Compound, Space group, Case, Method, Formation energy of a close antisite pair [eV]
Cr₃Na₃GeO₈, R3̄m, "single Cr ↔ Na site swap, charge: 0", ML-r2SCAN+U, 3.05
PtNiZr₂, Amm2, "single Pt ↔ Zr site swap, charge: 0", ML-r2SCAN, 3.09
SnZnNi, F4̄3m, "single Sn ↔ Zn site swap, charge: 0", ML-r2SCAN, 0.63
Zr₃Sb, Pm3̄n, "single Sb ↔ Zr site swap, charge: 0", ML-r2SCAN, 1.52
TlGaO2, Pna21, "Tl and Ga on each other's sites, charge: 0", ML-r2SCAN, 2.49
GeTe, P3̄m1, "single Ge ↔ Te site swap, charge: 0", ML-r2SCAN+rVV10, 1.41
ZrCa₂O₃, P4/mmm, "single Ca ↔ Zr site swap, charge: 0", ML-r2SCAN, 0.37
Sr₂CN, P4/mmm, "single C ↔ N site swap, charge: 0", ML-r2SCAN, 1.70
Sr₄GeTe₂, I4̄2d, "single Sr ↔ Te site swap, charge: 0", ML-r2SCAN, 5.74
C₄₄H₃₂, P1̄, "single C ↔ H site swap, charge: 0", ML-r2SCAN, 0.74
Ta₇Gd₁₅NaO₃₈, C2/m, "single Gd ↔ Ta site swap, charge: 0", ML-r2SCAN, 2.38
Ir₂SmGe₂, P4/nmm, "single Ge ↔ Ir site swap, charge: 0", ML-r2SCAN, 1.70
W₂Tl₂O₉, P1̄, "single Tl ↔ W site swap, charge: 0", ML-r2SCAN, 2.98
GaAg₅Ba₆, Immm, "single Ag ↔ Ga site swap, charge: 0", ML-r2SCAN, -0.12
Si5Ti4Mn, P4/mmm, "Ti and Si on each other's sites, charge: 0", ML-r2SCAN, 1.88
CaAg₂Se₃, Cmc2₁, "single Ag ↔ Ca site swap, charge: 0", ML-r2SCAN+rVV10, 0.43
Au₃Zn₂La₃S, Amm2, "single Zn ↔ S site swap, charge: 0", ML-r2SCAN, 1.71
FeRh4ScIn2, P4/mmm, "Sc and Fe on each other's sites, charge: 0", ML-r2SCAN, 0.12
Cu₃Mn₁₅Si₂, P222₁, "single Mn ↔ Cu site swap, charge: 0", ML-r2SCAN, 0.12
Zn₃Mg₁₂TlSe₁₆, I4̄3m, "single Zn ↔ Mg site swap, charge: 0", ML-r2SCAN, -0.32
Pt₃Ni, Pm3̄m, "single Ni ↔ Pt site swap, charge: 0", ML-r2SCAN, 0.34
Sb₂MoAs₂WS₂, Imma, "single As ↔ Mo site swap, charge: 0", ML-r2SCAN, 4.26
CaAg3In2, C2/m, "In and Ag on each other's sites, charge: 0", ML-r2SCAN, 0.21
CoPt4Cu5, P-1, "Pt and Co on each other's sites, charge: 0", ML-r2SCAN, 0.06